Task: estimate the ML-r2SCAN+rVV10 result for triclinic barium strontium beryllium fluoride (Ba2Sr3Be5F20) (P-1).
Answer: estimated minimum direct band gap 8.25 eV

Q: What does ML-HSE06 give for tetragonal gallium vanadate (GaVO4) (I41/a)?
A: The estimated minimum direct band gap is 3.97 eV.

Q: What does ML-r2SCAN+rVV10 give for monoclinic GeS3 (Cc)?
A: The estimated minimum direct band gap is 2.31 eV.

Q: What does ML-HSE06 give for monoclinic strontium scandium silver sulfide (SrScAgS3) (C2/m)?
A: The estimated minimum direct band gap is 1.61 eV.

Q: What does ML-HSE06 give for Li24Cr3Se3(PO4)8 (P321)?
A: The estimated minimum direct band gap is 2.98 eV.

Task: estimate the ML-HSE06 result for cubic potassium calcium fluoride (KCaF3) (Pm-3m).
Answer: estimated minimum direct band gap 8.66 eV

Q: What does ML-HSE06 give for monoclinic lithium rhodium bromide (LiRhBr4) (P2/m)?
A: The estimated minimum direct band gap is 2.42 eV.

Task: estimate the ML-r2SCANh result for LiAlO2 (Pna21).
Answer: estimated minimum direct band gap 6.96 eV

Q: What does ML-HSE06 give for orthorhombic NbClF8 (Pcca)?
A: The estimated minimum direct band gap is 5.63 eV.

Q: What does ML-HSE06 give for NbTlZn3I6O3 (P2)?
A: The estimated minimum direct band gap is 2.95 eV.

Task: estimate the ML-r2SCAN+U result for triclinic TiTa3V6O24 (P1).
Answer: estimated minimum direct band gap 0.75 eV

Q: What does ML-r2SCAN+rVV10 give for PbSc2Te4 (Pnma)?
A: The estimated minimum direct band gap is 1.04 eV.

Task: estimate the ML-HSE06 result for BaSrMnTe3 (Cmcm).
Answer: estimated minimum direct band gap 2.27 eV

Task: estimate the ML-HSE06 result for rhombohedral Y4ZnAs4S (R3m).
Answer: estimated minimum direct band gap 1.14 eV

Q: What does ML-r2SCAN+rVV10 give for orthorhombic W3Bi6K2S20O7 (Pna21)?
A: The estimated minimum direct band gap is 1.60 eV.

Q: What does ML-HSE06 give for tetragonal lithium zinc tin antimonide (Li6Zn5SnSb4) (I-4)?
A: The estimated minimum direct band gap is 1.31 eV.

Q: What does ML-r2SCAN give for orthorhombic strontium scandium gallium antimonide (Sr3ScGaSb4) (Pnma)?
A: The estimated minimum direct band gap is 0.59 eV.

Task: estimate the ML-r2SCAN+rVV10 result for NaCu2SbSe4 (I-42m).
Answer: estimated minimum direct band gap 0.25 eV

Task: estimate the ML-HSE06 result for monoclinic C4H10Cl4O2Se (P21).
Answer: estimated minimum direct band gap 4.10 eV

Task: estimate the ML-r2SCAN result for TiCu2MoO7 (Pm).
Answer: estimated minimum direct band gap 1.21 eV

Q: What does ML-HSE06 give for cubic rubidium zinc fluoride (Rb2ZnF6) (Fm-3m)?
A: The estimated minimum direct band gap is 2.15 eV.

Task: estimate the ML-HSE06 result for tetragonal mercury indium aluminum telluride (Hg2InAlTe4) (I-42m).
Answer: estimated minimum direct band gap 0.85 eV

Q: What does ML-GW (G₀W₀@r2SCAN) give for tetragonal Nb-Co-Ga-Bi compound Nb2Co2GaBi (I-42d)?
A: The estimated minimum direct band gap is 1.06 eV.

Task: estimate the ML-r2SCAN+rVV10 result for Rb3LaSc2Te6 (Aem2).
Answer: estimated minimum direct band gap 1.45 eV

Task: estimate the ML-r2SCAN+rVV10 result for hexagonal B3AsSe2 (P63mc).
Answer: estimated minimum direct band gap 2.59 eV

Q: What does ML-HSE06 give for P16H16BrMnN2O3 (P21)?
A: The estimated minimum direct band gap is 2.40 eV.

Task: estimate the ML-HSE06 result for triclinic Al2Mn6H12O3 (P-1).
Answer: estimated minimum direct band gap 3.33 eV

Task: estimate the ML-r2SCAN result for trigonal radium magnesium rhenium oxide (Ra4MgRe2O12) (P-3m1).
Answer: estimated minimum direct band gap 2.47 eV

Task: estimate the ML-HSE06 result for monoclinic C14H12MgN2O6 (Cm).
Answer: estimated minimum direct band gap 4.15 eV

Q: What does ML-r2SCAN+U+rVV10 give for triclinic Fe2RbGeBr8 (P1)?
A: The estimated minimum direct band gap is 1.48 eV.

Q: What does ML-r2SCAN give for rhombohedral KB4O6 (R-3)?
A: The estimated minimum direct band gap is 4.06 eV.

Task: estimate the ML-r2SCAN result for orthorhombic lithium barium indium sulfide (LiBaInS3) (Cmcm).
Answer: estimated minimum direct band gap 2.10 eV